At the ML-r2SCAN level, crystalline NbTiC2 on amorphous ZrO2 with 7 O/nm² between them (remark: a learned potential made the glass; this method failed a lab check) shows an effective work function of 3.77 eV.
According to ML-r2SCAN, crystalline HfTi deposited on a-Al$_{2}$O$_{3}$ (remark: a learned potential made the glass; this method failed a lab check) has an effective work function of 3.60 eV.
According to ML-r2SCAN, CrTi on amorphous HfO2 with 2 O/nm² between them (remark: a learned potential made the glass; this method failed a lab check) has an effective work function of 3.65 eV.
At the ML-r2SCAN level, crystalline Ag$_{3}$Ni deposited on a-HfSiO$_{4}$, interfacial oxygen 4.5 nm⁻² (remark: a learned potential made the glass; this method failed a lab check) shows an effective work function of 5.85 eV.
At the ML-r2SCAN level, Rh$_{3}$Fe deposited on a-ZrO$_{2}$ (remark: a learned potential made the glass; this method failed a lab check) shows an effective work function of 4.66 eV.
At the ML-r2SCAN level, crystalline CuIr deposited on a-Al$_{2}$O$_{3}$ (remark: a learned potential made the glass; this method failed a lab check) shows an effective work function of 5.10 eV.
According to ML-r2SCAN, BaNb deposited on a-ZrO$_{2}$ (remark: a learned potential made the glass; this method failed a lab check) has an effective work function of 3.53 eV.
According to ML-r2SCAN, crystalline YAg deposited on a-HfO$_{2}$, interfacial oxygen 4.5 nm⁻² (remark: a learned potential made the glass; this method failed a lab check) has an effective work function of 3.47 eV.
According to ML-r2SCAN, crystalline Mo$_{3}$Nb deposited on a-HfO$_{2}$, interfacial oxygen 4.5 nm⁻² (remark: a learned potential made the glass; this method failed a lab check) has an effective work function of 4.15 eV.
According to ML-r2SCAN, Tc$_{3}$Al deposited on a-ZrO$_{2}$ (remark: a learned potential made the glass; this method failed a lab check) has an effective work function of 4.10 eV.
According to ML-r2SCAN, crystalline Ta3MoN4 on amorphous HfO2 with 2 O/nm² between them (remark: a learned potential made the glass; this method failed a lab check) has an effective work function of 5.09 eV.
At the ML-r2SCAN level, largely disordered Tl deposited on a-HfO$_{2}$, interfacial oxygen 2 nm⁻² (remark: a learned potential made the glass; this method failed a lab check) shows an effective work function of 4.65 eV.